Machine-learning estimates, not calculations

Compound & Space group & Case & Functional & Remark & Result \\
\hline
rutile (TiO₂) & - & Ta_Ti–Fᵢ center & estimated HSE & shallow levels aren't counted & (+1/0) donor level above the valence band 0.63 eV \\
ordered In₀.₅Ga₀.₅As & P4̄m2 & interstitial hydrogen diffusion, ordered zinc-blende, q=-1 & ML-estimated HSE & - & migration barrier 0.8 eV \\